Surrogate-model predictions

Compound	Theory	Remark	Result
P63/mmc Hf2S(10-10) on Pm-3m BaMoO3(111)	surrogate r2SCAN+rVV10	-	work of separation (WoS) 2.1 J/m^2
P6₃/mmc Mg(0001) on an I4/mmm La₂O₂Te(103) substrate	surrogate r2SCAN+rVV10	this method failed a lab check: work of separation	work of separation (WoS) 0.7 J/m^2
Fm3̄m Ir(100) on a Pnma LaYO₃(100) substrate	surrogate r2SCAN+rVV10	this method failed a lab check: work of separation	work of separation (WoS) 2 J/m^2
Fd-3m Pd13Te3(100) on Pm-3m TiTc(100)	surrogate r2SCAN+rVV10	-	work of separation (WoS) 4.9 J/m^2
Cmce Bi₂TeO₆(110) on a Cmcm TlI(010) substrate	surrogate r2SCAN+rVV10	-	work of separation (WoS) 0.5 J/m^2
P42/mnm MgH2(110) on I-42m Cu2CdGeTe4(001)	surrogate r2SCAN+rVV10	-	work of separation (WoS) 0.6 J/m^2
Im3̄m W(110) on a P6₃mc PbI₂(0001) substrate	surrogate r2SCAN+rVV10	this method failed a lab check: work of separation	work of separation (WoS) 0.5 J/m^2
Sr(001) on ZrSiO4(101) (zircon structure)	surrogate r2SCAN+rVV10	this method failed a lab check: a work of adhesion's change between two substrates	interfacial cleavage energy 1.4 J/m^2
Im-3m V(111) on Pm-3m VIr3(100)	surrogate r2SCAN+rVV10	-	work of separation (WoS) 5.8 J/m^2
Fm3̄m Cu(111) on a P6₃/mmc Hf(101̄0) substrate	surrogate r2SCAN+rVV10	-	work of separation (WoS) 3.7 J/m^2
P6/mmm YSi₂(101̄0) on a Pna2₁ CdP₂(100) substrate	surrogate r2SCAN+rVV10	this method failed a lab check: work of separation	work of separation (WoS) 0.8 J/m^2
I4/mcm Fe₂B(101) on a Fm3̄m CdO(100) substrate	surrogate r2SCAN+rVV10	this method failed a lab check: work of separation	work of separation (WoS) 1.8 J/m^2
Ia3̄ Lu₂O₃(110) on a P3̄m1 SrMg₂As₂(101̄1) substrate	surrogate r2SCAN+rVV10	-	work of separation (WoS) 1.4 J/m^2
P4/nmm InBi(001) on a P3̄m1 PdTe₂(0001) substrate	surrogate r2SCAN+rVV10	-	work of separation (WoS) 0.5 J/m^2
P63/mmc Hf(10-11) on Fm-3m Au(110)	surrogate r2SCAN+rVV10	-	work of separation (WoS) 4.2 J/m^2
P6/mmm LaGa2(0001) on I4/mmm VNi3(112)	surrogate r2SCAN+rVV10	-	work of separation (WoS) 3.7 J/m^2